Estimated by a model fitted to DFT

compound & theory & remark & work of separation [J/m²] \\
\hline
osmium (0001) deposited on FeSi-structured cobalt monosilicide (110) & estimated r2SCAN+rVV10 & this method has passed no lab check, and failed one on pairs that react & 4.26 \\